Estimates from a network trained on simulations for real and hypothetical materials.

[ML-r2SCAN] hexagonal In8Ir6Te in P6_3/m: density = 12.1 g/cm³
[ML-r2SCAN] Sc23Ni12As12Ir3Pt14 in P1: density = 9.3 g/cm³